Estimated by a model fitted to DFT

Compound	Method	Remark	Work of separation [J/m^2]
oP10-CrB4(001)/cubic LaTe(100) interface	ML-estimated r²SCAN+rVV10	-	1.9
hexagonal NbSe2(0001)/B2 TiRe(100) interface	ML-estimated r²SCAN+rVV10	-	2.6
tetragonal CrO2(110)/cubic GeTe(100) interface	ML-estimated r²SCAN+rVV10	this method failed a lab check: work of separation	1
orthorhombic Ir3Si4(100)/hexagonal Re(10-10) interface	ML-estimated r²SCAN+rVV10	-	4.3
orthorhombic Co2Si(001)/rhombohedral RbYS2(11-20) interface	ML-estimated r²SCAN+rVV10	this method failed a lab check: work of separation	1.2
C15 ZrW2(110)/orthorhombic Ge2ON2(110) interface	ML-estimated r²SCAN+rVV10	this method failed a lab check: work of separation	3.5
cementite-type Cr3C(010)/L12 VIr3(111) interface	ML-estimated r²SCAN+rVV10	-	6.1
body-centered tetragonal In(001)/α-V2C(111) interface	ML-estimated r²SCAN+rVV10	-	2.5
cubic Na2Se(111)/rhombohedral ZnGeO3(0001) interface	ML-estimated r²SCAN+rVV10	-	1.5
Pm-3m TbHg(111) on I4/mcm Nb5Ge3(110)	ML-estimated r²SCAN+rVV10	-	3.1
hexagonal MoC(10-10)/C15 ScNi2(111) interface	ML-estimated r²SCAN+rVV10	-	4.7
Pnma SrNbO3(010) on R32 Ni3Se2(10-11)	ML-estimated r²SCAN+rVV10	-	1.6
Ir(111) on WO2(111) (tugarinovite structure)	ML-estimated r²SCAN+rVV10	this method has passed no lab check, and failed one on pairs that react	2.6
C15 LuIr2(110)/cubic FeNi3(110) interface	ML-estimated r²SCAN+rVV10	-	4.1
hexagonal LaZn5(0001)/rhombohedral PdCoO2(01-15) interface	ML-estimated r²SCAN+rVV10	-	3
hexagonal Hf(0001)/hexagonal Ru(10-10) interface	ML-estimated r²SCAN+rVV10	-	5.9
hexagonal SrPd5(10-10)/cubic YB6(110) interface	ML-estimated r²SCAN+rVV10	-	3.3
orthorhombic ScGe(001)/cubic MgPd(111) interface	ML-estimated r²SCAN+rVV10	-	2.7
andalusite-structured Al2SiO5(001) with a Ce(111) overlayer	ML-estimated r²SCAN+rVV10	this method failed a lab check: a work of adhesion's change between two substrates	2
Fm-3m HfO2(111) on Pnma Ca2Si(100)	ML-estimated r²SCAN+rVV10	-	0.9
cubic ZrIr3(100)/hexagonal MoC(10-11) interface	ML-estimated r²SCAN+rVV10	-	4.9
orthorhombic Ag2O3(010)/cubic HfO2(111) interface	ML-estimated r²SCAN+rVV10	-	1.5
orthorhombic Sb2S3(100)/monoclinic SrNb2O6(010) interface	ML-estimated r²SCAN+rVV10	-	0.6
α-Ti2Se(010)/cubic BAs(111)A interface	ML-estimated r²SCAN+rVV10	this method failed a lab check: work of separation	3.1